Surrogate-model predictions

| crystal | functional | remark | work of separation [J/m²] |
|---|---|---|---|
| VTc(110) on a Fe<sub>3</sub>Al<sub>2</sub>Si<sub>4</sub>(010) substrate | estimated r²SCAN+rVV10 | - | 3.76 |
| O-terminated PtCoO<sub>2</sub>(0001) (delafossite structure)–V(110) interface | estimated r²SCAN+rVV10 | this method has passed no lab check, and failed one on pairs that react | 6.21 |
| PdTe(10-10) on a NiAl(110) substrate | estimated r²SCAN+rVV10 | - | 1.76 |
| YB<sub>2</sub>(10−11) (aluminium diboride structure)–Ce(001) interface | estimated r²SCAN+rVV10 | this method has passed no lab check, and failed one on pairs that react | 2.53 |
| TmMg(110) on a MoSi<sub>2</sub>(001) substrate | estimated r²SCAN+rVV10 | - | 3.45 |
| monoclinic HfO<sub>2</sub>(111) on a TaON(111) substrate | estimated r²SCAN+rVV10 | - | 2.81 |
| TiO<sub>2</sub>(001) (brookite structure)–Li(110) interface | estimated r²SCAN+rVV10 | this method failed a lab check: a work of adhesion's change between two substrates | 2.14 |
| Nb<sub>2</sub>C(100) on an Au(111) substrate | estimated r²SCAN+rVV10 | - | 3.31 |
| RbDyO<sub>2</sub>(0001) on a MgSiAs<sub>2</sub>(100) substrate | estimated r²SCAN+rVV10 | - | 0.38 |
| FeRh(111) on a VIr<sub>3</sub>(110) substrate | estimated r²SCAN+rVV10 | - | 5.62 |
| NiGe(101) on a Li<sub>3</sub>Sb(111) substrate | estimated r²SCAN+rVV10 | this method failed a lab check: work of separation | 1.54 |
| Y<sub>4</sub>C<sub>5</sub>(010) on a Ta<sub>3</sub>B<sub>2</sub>(110) substrate | estimated r²SCAN+rVV10 | - | 3.5 |
| SrTiO<sub>3</sub>(110) on an ErAuSn(110) substrate | estimated r²SCAN+rVV10 | - | 1.67 |
| Sn(110) on a Ti<sub>3</sub>SiC<sub>2</sub>(0001) substrate | estimated r²SCAN+rVV10 | - | 3.39 |
| Pm-3m TlBr(110) on F-43m YNiBi(110) | estimated r²SCAN+rVV10 | - | 1.03 |
| V<sub>3</sub>Sn(100) on a La<sub>2</sub>O<sub>2</sub>Se(0001) substrate | estimated r²SCAN+rVV10 | this method failed a lab check: work of separation | 1.6 |
| LaS(100) on a ZrSi<sub>2</sub>(001) substrate | estimated r²SCAN+rVV10 | - | 1.43 |
| CuNbO<sub>3</sub>(110) on a KCl(110) substrate | estimated r²SCAN+rVV10 | - | 0.63 |
| Al<sub>2</sub>SiO<sub>5</sub>(001) (andalusite structure)–CuZn(110) interface | estimated r²SCAN+rVV10 | this method failed a lab check: a work of adhesion's change between two substrates | 0.76 |
| WSi<sub>2</sub>(110) (molybdenum disilicide structure)–Ag(111) interface | estimated r²SCAN+rVV10 | this method has passed no lab check, and failed one on pairs that react | 2.28 |
| ZrGe(001) on a ScTe(10-10) substrate | estimated r²SCAN+rVV10 | - | 0.94 |
| TiC(001) (rock salt structure)–Pb(111) interface | estimated r²SCAN+rVV10 | this method has passed no lab check, and failed one on pairs that react | 1.12 |
| BiTi<sub>8</sub>O<sub>7</sub>(010) on a Ta(110) substrate | estimated r²SCAN+rVV10 | - | 2.83 |
| P63/mmc RhTe(10-10) on Pnma PtGe(101) | estimated r²SCAN+rVV10 | - | 1.45 |
| LaCuO<sub>3</sub>(01-12) on a MgIn<sub>2</sub>S<sub>4</sub>(100) substrate | estimated r²SCAN+rVV10 | this method failed a lab check: work of separation | 0.81 |
| Fm-3m Co2MnGe(110) on Fm-3m NaH(100) | estimated r²SCAN+rVV10 | this method failed a lab check: work of separation | 0.97 |
| P21/c Pt5Se4(001) on Fm-3m Pt(100) | estimated r²SCAN+rVV10 | - | 2.45 |
| P42/mnm TaO2(100) on C2/m TaAs2(10-1) | estimated r²SCAN+rVV10 | - | 0.77 |
| bixbyite-type Pr<sub>2</sub>O<sub>3</sub>(110) on a GdScO<sub>3</sub>(100) substrate | estimated r²SCAN+rVV10 | - | 1.69 |
| Fd-3m ZrMo2(111) on C2/m TaTe2(20-1) | estimated r²SCAN+rVV10 | - | 2 |
| Ta<sub>2</sub>GaC(0001) on a Tl<sub>2</sub>O(0001) substrate | estimated r²SCAN+rVV10 | this method failed a lab check: work of separation | 1.47 |
| Cr(110) on a ZnSnP<sub>2</sub>(110) substrate | estimated r²SCAN+rVV10 | this method failed a lab check: work of separation | 2.83 |